Machine-learning estimates, not calculations

Within ML-estimated r2SCAN+rVV10, TaAs (001) on Co₂AlSi₂ (0001) is found to have an interfacial work of separation of 4.8 J m-2.
In (101) on Rh (100) was studied in ML-estimated r2SCAN+rVV10, where its interfacial work of separation equals 3.6 J m-2.